Surrogate-model predictions

{"formula": "monoclinic HfO2", "case": "complex of Ti at a site normally held by Hf and one Cu atom in an interstitial position at nearest-neighbour separation", "xc": "ML-HSE06", "remark": "shallow levels aren't counted", "E(-2/-3) − E_VBM [eV]": 5.66}
{"formula": "h-BN", "sg": "P63/mmc", "case": "Lu_B-Fe_i pair", "xc": "ML-HSE06", "remark": "shallow levels aren't counted", "0/-1 charge-state transition energy above the VBM [eV]": 5.08}
{"formula": "β-Si3N4", "case": "nearest-neighbor pair of an In_Si substitution and substitutional Hf on the Si sublattice", "xc": "surrogate HSE06", "remark": "shallow levels aren't counted", "ε(-2/-3) above the valence band maximum [eV]": 5.33}
{"formula": "4H-SiC", "case": "In on Si's site next to interstitial O", "xc": "surrogate HSE06", "remark": "shallow levels aren't counted", "-1/-3 level relative to the VBM [eV]": 2.82}
{"formula": "wurtzite GaN", "case": "complex of the Nb_Ga substitutional defect and Na substituting for Ga at nearest-neighbour separation", "xc": "ML-HSE06", "remark": "shallow levels aren't counted", "transition level above valence band (+1/0) [eV]": 0.39}
{"formula": "wurtzite ZnO", "sg": "P63mc", "case": "first-neighbour pair formed by Sc substituting for Zn and the Ag_Zn substitutional defect", "xc": "ML-predicted HSE06", "remark": "shallow levels aren't counted", "transition level above valence band (+1/0) [eV]": 0.72}
{"formula": "fluorite CeO2", "case": "nearest-neighbour configuration of a vacant Ce site and substitutional P on the Ce site", "xc": "surrogate HSE06", "remark": "shallow levels aren't counted", "transition level for 0/-1 relative to the VBM [eV]": 1.3}
{"formula": "C-type Y2O3", "case": "F_O substitution next to interstitial Cu", "xc": "ML-estimated HSE06", "remark": "shallow levels aren't counted", "ε(+3/+2) referenced to the valence band edge [eV]": 1.74}
{"formula": "α-Al2O3", "sg": "R-3c", "case": "Mn at a site normally held by Al immediately neighbouring a single Cl atom replacing O", "xc": "surrogate HSE06", "remark": "shallow levels aren't counted", "energy of the 0/-1 transition above the valence band top [eV]": 6.83}
{"formula": "rock-salt MgO", "case": "carbon replacing an oxygen atom paired with hafnium at a magnesium site", "xc": "surrogate HSE06", "remark": "shallow levels aren't counted", "(+5/+4) level measured from the valence band maximum [eV]": 0.93}
{"formula": "rhombohedral LaAlO3", "sg": "R-3c", "case": "Ca_La-Li_La pair", "xc": "surrogate HSE06", "remark": "shallow levels aren't counted", "energy of the 0/-1 transition above the valence band top [eV]": 0.51}
{"formula": "diamond (C)", "case": "C_i-Cr_i pair", "xc": "ML-predicted HSE06", "remark": "shallow levels aren't counted", "position of the +2/+1 level above the VBM [eV]": 0.77}
{"formula": "monoclinic Ga2O3", "case": "P substituting for Ga and interstitial Cr on neighbouring sites", "xc": "surrogate HSE06", "remark": "shallow levels aren't counted", "+5/+4 level relative to the VBM [eV]": 0.97}
{"formula": "alpha-quartz SiO2", "sg": "P3221", "case": "nearest-neighbor pair of a Cu atom at an interstitial site and Ba in place of one Si atom", "xc": "surrogate HSE06", "remark": "shallow levels aren't counted", "ε(+1/0) above the valence band maximum [eV]": 2.41}
{"formula": "InGaZnO4", "sg": "P2/m", "case": "extra Be atom between lattice sites as a nearest neighbour of Y occupying one Zn site, an ordered alloy", "xc": "ML-HSE06", "remark": "shallow levels aren't counted", "transition level above valence band (+3/+1) [eV]": 2.87}
{"formula": "2H-AlN", "case": "Cl occupying one N site directly beside B on the Al sublattice", "xc": "estimated HSE06", "remark": "shallow levels aren't counted", "ε(0/-1) − E_V [eV]": 5.58}
{"formula": "rutile SnO2", "sg": "P42/mnm", "case": "Ge_Sn substitution paired with In replacing a Sn atom", "xc": "ML-estimated HSE06", "remark": "shallow levels aren't counted", "ε(+1/0) above the valence band maximum [eV]": 0.26}
{"formula": "bulk 2H-WSe2", "case": "Ba on the W sublattice in the first coordination shell of a vacant W site", "xc": "ML-HSE06", "remark": "shallow levels aren't counted", "-1/-2 level, VBM-referenced [eV]": 0.98}
{"formula": "monoclinic ZrO2", "case": "Mg_Zr-O_i pair", "xc": "ML-HSE06", "remark": "shallow levels aren't counted", "ε(0/-2) above the valence band maximum [eV]": 1.75}
{"formula": "Si-I", "case": "Zn_Si-Fe_i complex", "xc": "ML-estimated HSE06", "remark": "shallow levels aren't counted", "transition level above valence band (0/-1) [eV]": 0.63}
{"formula": "tetragonal SrTiO3", "sg": "I4/mcm", "case": "Hf_Sr substitutional defect directly beside one N atom in an interstitial position", "xc": "ML-HSE06", "remark": "shallow levels aren't counted", "location of ε(+1/0) above the valence band edge [eV]": 3.22}
{"formula": "tungstenite (WS2)", "sg": "P63/mmc", "case": "Mn_W substitutional defect paired with an extra O atom between lattice sites at nearest-neighbour distance", "xc": "ML-predicted HSE06", "remark": "shallow levels aren't counted", "(+1/0) level measured from the valence band maximum [eV]": 0.41}
{"formula": "germanium", "case": "nearest-neighbor pair of a Be_i interstitial and a Si atom occupying a Ge site", "xc": "ML-estimated HSE06", "remark": "shallow levels aren't counted", "ε(+2/0) referenced to the valence band edge [eV]": 0.24}
{"formula": "CuAu-type InGaAs2", "case": "complex of a Ge_In substitution and substitutional Mo on the Ga sublattice, an ordered alloy", "xc": "ML-predicted HSE06", "remark": "shallow levels aren't counted", "location of ε(+2/+1) above the valence band edge [eV]": 0.24}